{"formula": "Tm₂ZnTiO₆", "sg": "P2₁/c, no. 14", "xc": "ML-HSE06", "remark": "4f levels left out", "predicted Eg [eV]": 4.80}
{"formula": "Ca6Y4Fe6Cu3Sn4O40", "sg": "C2/m", "xc": "ML-HSE06", "predicted Eg [eV]": 0.08}
{"formula": "beryllium selenate", "sg": "C222₁, no. 20", "xc": "ML-DD-RSH-CAM with spin-orbit coupling", "predicted Eg [eV]": 9.27}
{"formula": "Mg4BiSb", "sg": "C2/m", "xc": "ML-HSE06", "predicted Eg [eV]": 0.00}
{"formula": "K₂CS₃", "sg": "C2/c, no. 15", "xc": "ML-evGW0", "predicted Eg [eV]": 4.27}
{"formula": "CsTlRuBr₆", "sg": "P312, no. 149", "xc": "ML-HSE06", "predicted Eg [eV]": 1.37}
{"formula": "RbTl₂GeS₃", "sg": "C2/m, no. 12", "xc": "ML-HSE06", "predicted Eg [eV]": 2.24}
{"formula": "Cs₄Zn₁₂GaSb₂P₉", "sg": "P4₂/mnm, no. 136", "xc": "ML-G0W0 with spin-orbit coupling", "predicted Eg [eV]": 0.82}
{"formula": "CsHf4O7N", "sg": "P42/m", "xc": "ML-HSE06", "predicted Eg [eV]": 4.97}
{"formula": "tin ditelluride", "sg": "Pa3̄, no. 205", "xc": "ML-HSE06", "predicted Eg [eV]": 0.00}
{"formula": "YIn2Bi", "sg": "P4/mmm", "xc": "ML-HSE06", "predicted Eg [eV]": 0.00}
{"formula": "Ba3CaTl2Sb2C2", "sg": "P21/c", "xc": "ML-HSE06", "predicted Eg [eV]": 0.47}
{"formula": "BaRhAs", "sg": "P6₃/mmc, no. 194", "xc": "ML-HSE06", "predicted Eg [eV]": 0.00}
{"formula": "Cs₄NaAg₃H₁₂", "sg": "P4mm, no. 99", "xc": "ML-HSE06", "predicted Eg [eV]": 1.49}
{"formula": "Dy(OH)3", "sg": "P63/m", "xc": "ML-HSE06", "remark": "4f levels left out", "predicted Eg [eV]": 5.41}
{"formula": "Ba₃SrBr₈", "sg": "I4/mmm, no. 139", "xc": "ML-HSE06", "predicted Eg [eV]": 5.50}